1. In5GaSn4 (P4/mmm): ML-r2SCAN meta-GGA predicted bandgap 0.00 eV
2. Ni5Rh4Cu (C2/m): ML-r2SCAN meta-GGA enthalpy of formation 0.04 eV per atom
3. Ir (iridium) (Fm-3m), dilute Au impurity: ML-r2SCAN meta-GGA enthalpy of solution from the pure element 1.44 eV
4. La2Ir4GaGe3 (P-4m2): ML-r2SCAN meta-GGA rigidity modulus 47.7 GPa
5. Ba3Nb2O2(PO4)4 (P-1), C on O's site: ML-HSE06 hybrid DFT (remark: further charges may be stable) trap level Et − Ev (0/−1) 3.42 eV
6. melt-quenched amorphous C:H (66 at.% C and 34 at.% H, ρ = 1.988 g/cm³): ML-r2SCAN+rVV10 (remark: a learned potential made the glass) Young's modulus E 168 GPa
7. CaMn2Al2SiO8 (Fd-3m), oxygen vacancy diffusion, ion charge: -2, path: the easiest: ML-HSE06 on a learned potential's paths migration barrier 0.84 eV
8. Au(111)/orthorhombic perovskite-type CaZrO3(001) stack: ML-r2SCAN+rVV10 with HSE06 band edges n-type barrier height 2.66 eV
9. Ga9Te2As3Se3O4 (Pmm2): ML-r2SCAN+rVV10 isotropic average of the lattice thermal conductivity tensor at room temperature without isotopic disorder (phonon Boltzmann equation, r2SCAN meta-GGA) 6.4 W m⁻¹ K⁻¹
10. Sc4Os3Pb (Im-3m): ML-r2SCAN meta-GGA bare plasma frequency ωpl 4.92 eV
11. Ag2SiTeS2 (Imm2): ML-r2SCAN+rVV10 hole mass 0.69 m_e
12. amorphous C59Si27Fe14 at 2.682 g/cm³: ML-r2SCAN+rVV10 (remark: a learned potential made the glass) Young's modulus E 253 GPa
13. NaSrCaNpO6 (Cm): ML-HSE06 hybrid DFT predicted bandgap 3.14 eV
14. GeSn (Sn fraction 0.0625)/SiGe (Ge fraction 0.65625) interface, (001) orientation, at the in-plane lattice constant of GaAs0.625Sb0.375: ML-HSE06 + SOC (remark: this method failed a lab check) valence-band edge of Ge0.9375Sn0.0625 above that of Si0.34375Ge0.65625 0.20 eV
15. (312) Ti2Ge surface (I4/mcm): ML-r2SCAN meta-GGA surface energy γ 2.08 J/m2
16. Ir3Au2O2 (R-3m): ML-r2SCAN meta-GGA bare plasma frequency ωpl 4.17 eV
17. (010) Tl3SbSe4 surface (Pmn21): ML-r2SCAN meta-GGA O adsorption energy (r2SCAN) 1.83 eV
18. melt-quenched amorphous Si16.8Ca15.9B8.8Y2.7O34.1N21.8: ML-r2SCAN+rVV10 (remark: a learned potential made the glass) density (d) 2.91 g/cm³
19. La0.5Y0.5GaO3/LaAlO3 interface, (001) orientation, at the in-plane lattice constant of NdGaO3: an ML model of a dielectric-dependent hybrid + SOC (remark: this method failed a lab check) valence-band edge of La0.5Y0.5GaO3 above that of LaAlO3 -0.19 eV
20. Ti3Zr2Pt3In (Amm2): ML-r2SCAN meta-GGA enthalpy of formation -0.88 eV per atom
21. Sr3Cu3Se2S4O24 (P-1): ML-r2SCAN meta-GGA (remark: without LO-TO splitting) highest Γ-point phonon frequency 1208 1/cm
22. a-ZrO2 with a crystalline Ni3Tc metal gate, interfacial oxygen 2 nm⁻²: ML-r2SCAN meta-GGA (remark: a learned potential made the glass) work of separation W_sep without relaxation 2.33 J/m2
23. (110) ordered Hg0.5Zn0.5S surface (I-42d): ML-r2SCAN meta-GGA surface energy γ 0.37 J/m2
24. TiTaGeC (P-6m2), (20-25) surface: ML-r2SCAN meta-GGA workfunction 3.89 eV
25. Be31CoO32 (Fmm2): ML-HSE06 hybrid DFT high-frequency dielectric constant 2.92
26. Fm-3m NiSi2(111) on P63/mmc SrIn2P2(0001): ML-r2SCAN+rVV10 with HSE06 band edges (remark: this method failed a lab check) n-type barrier height 0.91 eV
27. Er2O2Se(0001) covered by Pt2Si3(0001): ML-r2SCAN+rVV10 (remark: this method failed a lab check) interface separation energy 1.43 J/m2
28. Cu4Rh (Cmmm): ML-r2SCAN meta-GGA rigidity modulus 60 GPa
29. PtO2 (Pnnm), (110) surface: an ML model of the study of adsorption in HSE06+D4 (starting from r2SCAN's structures) energy of adsorption of hydrogen from D4-corrected HSE06 -2.08 eV
30. amorphous B47Ta44Al9 oxide: ML-r2SCAN+rVV10 (remark: a learned potential made the glass) Young's modulus E 66 GPa
31. C4H9CdCl3N2O (P21/c): ML-r2SCAN meta-GGA conduction-band effective mass 1.18 m_e
32. Ta2TiPd16W2Au3 (C2/m): ML-r2SCAN meta-GGA bulk elastic modulus 208 GPa